A fitted model's guesses:

formula  space group  functional  Drude plasma energy ħΩ_p [eV]
Ca3Zn2In  P4/mmm  ML-r²SCAN  5.7
Y2Pt3Ge3  Im-3m  ML-r²SCAN  3.1